Rough figures, taken from calculations and perturbed at random

## monoclinic HfO2 (space group P21/c), N on O's site
approximate HSE06 results
+2/-1 level, VBM-referenced: 2.04 eV

## cubic Y2O3, interstitial H next to interstitial H
approximate HSE06 results
thermodynamic charge transition level (+2/0) from the valence band: 3.51 eV

## β-Ga2O3, O_i interstitial beside substitutional zirconium on the gallium sublattice
approximate HSE06 results
+1/-1 thermodynamic level (from VBM): 2.47 eV

## beta-Si3N4, nearest-neighbor pair of a V_Si vacancy and Ti in place of one Si atom
approximate HSE06 results
remark: Ti_Si–v_Si(0) can rearrange into a lower defect; the host may rearrange around Ti_Si–v_Si(0); the host may rearrange around Ti_Si–v_Si(-1); Ti_Si–v_Si can rearrange into a lower defect
ε(0/-1) above the valence band maximum: 1.1 eV